Calculated results with some random noise added

At the approximate HSE06 hybrid DFT level, the F–Ta complex (F<sub>S</sub>–Ta<sub>Mo</sub>) in molybdenite (MoS<sub>2</sub>) [P6<sub>3</sub>/mmc] shows an E<sub>bind</sub> for (F<sub>S</sub>–Ta<sub>Mo</sub>) (q = -1) formed from F<sub>S</sub> (q = 0) + Ta<sub>Mo</sub> (q = -1) (positive means attraction) of 0.35 eV.
At the approximate HSE06 hybrid DFT level, the Ga–Zr complex (Ga<sub>Al</sub>–Zr<sub>Al</sub>) in alpha-Al<sub>2</sub>O<sub>3</sub> [R-3c] (remark: some electrons of Ga_Al–Zr_Al(-2) may be the host's own; some electrons of Ga_Al(-2) may be the host's own) shows an E<sub>bind</sub> for (Ga<sub>Al</sub>–Zr<sub>Al</sub>) (q = -2) formed from Ga<sub>Al</sub> (q = -2) + Zr<sub>Al</sub> (q = 0) (positive means attraction) of 1.31 eV.
According to approximate HSE06 hybrid DFT, the C–Te complex (C<sub>As</sub>–Te<sub>As</sub>) in CuAu-type InGaAs<sub>2</sub> (an ordered alloy) has an E<sub>bind</sub> for Fermi level at the valence band maximum (positive means attraction) of 0.03 eV.
At the approximate HSE06 hybrid DFT level, the N–Zn complex (N<sub>P</sub>–Zn<sub>Ga</sub>) in zinc-blende GaP [F-43m] shows an E<sub>bind</sub> for neutral pair from neutral constituents (positive means attraction) of -0.09 eV.
At the approximate HSE06 hybrid DFT level, As on N's site next to As on N's site in wurtzite GaN [P63mc] shows an E<sub>bind</sub> for (As<sub>N</sub>–As<sub>N</sub>) (q = 0) formed from As<sub>N</sub> (q = 0) + As<sub>N</sub> (q = 0) (positive means attraction) of 0.05 eV.
According to approximate HSE06 hybrid DFT, the B–F complex (B<sub>C</sub>–F<sub>i</sub>) in 4H-SiC has an E<sub>bind</sub> for (B<sub>C</sub>–F<sub>i</sub>) (q = +2) formed from B<sub>C</sub> (q = +1) + F<sub>i</sub> (q = +1) (positive means attraction) of 2.36 eV.
At the approximate HSE06 hybrid DFT level, a vacancy of In next to a vacancy of P in zinc-blende InP [F-43m] (remark: v_In can rearrange into a lower defect) shows an E<sub>bind</sub> for (Va<sub>In</sub>–Va<sub>P</sub>) (q = 0) formed from Va<sub>In</sub> (q = -1) + Va<sub>P</sub> (q = +1) (positive means attraction) of 2.29 eV.
At the approximate HSE06 hybrid DFT level, the F–F complex (F<sub>O</sub>–F<sub>O</sub>) in anatase (TiO<sub>2</sub>) shows an E<sub>bind</sub> for neutral pair from neutral constituents (positive means attraction) of -0.19 eV.